Rough figures, taken from calculations and perturbed at random.

Based on approximate r2SCAN+rVV10 with HSE06 band edges, the Schottky barrier to the valence band for Pmmn CuTe(001) on P21/c As2Se3(010) (remark: this method failed a lab check: a barrier's change between two metals on one substrate) is estimated at about 0.8 eV.
With the approximate r2SCAN with HSE06 band edges functional, the Schottky barrier to the valence band for a ScCu2Ga/AlGaAs2 (110) Schottky junction (remark: this method failed its lab check) works out to 1.5 eV.
Approximate r2SCAN with hybrid band edges predicts the VBM of the semiconductor relative to the insulator for an a-Zr0.8La0.2O1.9/4H-SiC stack (remark: a learned potential made the glass) to be about 2.1 eV.
For RhGe on Cd2SeTe(001) (remark: this method failed a lab check: a barrier's change between two contacts on one III–V crystal; this method failed a lab check: a barrier's change between two nitrides or other such compounds on Si or Ge), the approximate r2SCAN with HSE06 band edges Schottky barrier to the valence band is about 1.00 eV.
The approximate r2SCAN+rVV10 with HSE06 band edges value of the Schottky barrier to the valence band for Zr (0001) on CaSc2O4 (100) (remark: this method failed a lab check: a barrier's change between two metals on one substrate) is about 3.88 eV.
Estimated Schottky barrier to the valence band for Hf5Sn3 on GaN(0001) (remark: this method failed its lab check) (approximate r2SCAN with HSE06 band edges): 3.70 eV.
For a system consisting of an IrGe/CdSe (0001) Schottky junction (remark: this method failed a lab check: a barrier's change between two contacts on one III–V crystal; this method failed a lab check: a barrier's change between two nitrides or other such compounds on Si or Ge), the approximate r2SCAN with HSE06 band edges Schottky barrier to the valence band is about 1.5 eV.
What does approximate r2SCAN with HSE06 band edges give for the Schottky barrier to the valence band of a Fe3Si/Si (100) Schottky junction, with segregated As (remark: this method failed its lab check)? about 0.62 eV.
When largely disordered AgZn on amorphous Al2O3 with 4.5 O/nm² between them (remark: a learned potential made the glass; doubtful) is treated with approximate r2SCAN with HSE06 band edges, the Schottky barrier to the valence band is 3.41 eV.
Entry for a-ZrO2 covered by crystalline ZrN, with 7 interfacial O atoms per nm² (remark: a learned potential made the glass; doubtful): approximate r2SCAN with HSE06 band edges Schottky barrier to the valence band = 3.5 eV.
The approximate r2SCAN with HSE06 band edges data give the Schottky barrier to the valence band for HfZn2 on 6H-SiC(000-1) (remark: this method failed its lab check) as 2.72 eV.
Property: Schottky barrier to the valence band; system: Pm-3m TiRu(100) on Pnma YScO3(100) (remark: this method failed a lab check: a barrier's change between two metals on one substrate); approximate r2SCAN+rVV10 with HSE06 band edges value: about 4.7 eV.
For a-HfO2 covered by crystalline HfN, with 7 interfacial O atoms per nm² (remark: a learned potential made the glass; doubtful), the Schottky barrier to the valence band expected from approximate r2SCAN with HSE06 band edges is 3.43 eV.
We consider LaIr5 on GaAs(001) (remark: this method failed its lab check), for which the approximate r2SCAN with HSE06 band edges Schottky barrier to the valence band is 0.77 eV.
Approximate r2SCAN with hybrid band edges VBM of the semiconductor relative to the insulator for an a-Zn0.9Hf0.1O1.1/Ge stack (remark: a learned potential made the glass; this method failed its lab check): 2.78 eV.
